Calculated results with some random noise added

Compound	Symmetry	System	Method	Result
α-Al2O3	-	La on Al's site next to Si on Al's site	approximate HSE06	+2/+1 level relative to the VBM 0.21 eV
BN	P63/mmc	interstitial Co diffusion, hexagonal, charge 0, unpaired electrons: 1	approximate r2SCAN	migration barrier (within the (0 0 1) plane) 0.28 eV